A fitted model's guesses for known or invented materials (not simulated directly)

According to ML-r2SCAN+rVV10, DyTiAs2Se2 (space group Pmmm) has a D_calc of 7.08 g/cm^3. According to ML-r²SCAN, Ca3Hf2Sc3Al (space group P2/m) has a C11 of 74 GPa. At the ML-r2SCAN+rVV10 level, Ga6Cu3Te7As3 (space group P-6) shows a magnetic moment per atom of 0.000 μB/atom. According to ML-r2SCAN+U, MnCo2V2O8 (space group I4_1/acd, No. 142) (T = 300 K) has a C_V of 2.76 MJ/(m³ K). At the ML-r²SCAN level, HfScB2 (space group Amm2) shows a C33 of 319 GPa. According to ML-r²SCAN, ZnB2Sb2O7 (space group R32) has a specific heat capacity at constant volume c_V (T = 298 K) of 0.451 J/g·K. At the ML-r²SCAN level, La4CrPt2 (space group C2/m, No. 12) shows a visible light transmittance of a 10 nm film of 30.2 %. According to ML-r²SCAN, PdAu8 (space group I4/mmm, No. 139) has a worst-axis ρ_0λ of 11.6 ×10⁻¹⁶ Ω m². According to ML-r2SCAN+U, Mn5Nb(AsO4)6 (space group P1, No. 1) has a bulk/shear modulus ratio of 2.60. At the ML-r²SCAN level, Na2Cu(NO3)4 (space group P-1, No. 2) shows an elastic anisotropy (universal index) of 1.42. At the ML-r²SCAN level, Ti2Ni2Pt (space group P4/mbm, No. 127) shows a maximum Drude plasma frequency of 4.22 eV. According to ML-vdW-DF-cx, GeAsF2 (space group Pmc2_1, No. 26) has a V/N of 19.4 Å^3/atom. According to ML-r²SCAN, CdHfP2O8 (space group C2/m, No. 12) has an electron polaron effective mass of 1.25 m_e. At the ML-r2SCAN+rVV10 level, Cs5GeP3 (space group Pnma) shows a CB1–CB2 separation of 0.01 eV. According to ML-r2SCAN+rVV10, amorphous tantalum hafnium oxide (Hf/(Ta+Hf) = 0.49) (remark: a learned potential made the glass) has a mean cation coordination number of 6.08. At the ML-r²SCAN level, V2Zn3Hg12Pt12W (space group I4/mmm, No. 139) shows an ε″ (interband, 1.5 eV) of 30.8.